{"formula": "Sm3MnAlO7", "sg": "P63, no. 173", "xc": "ML-r2SCAN meta-GGA", "energy of formation [eV/atom]": -3.37}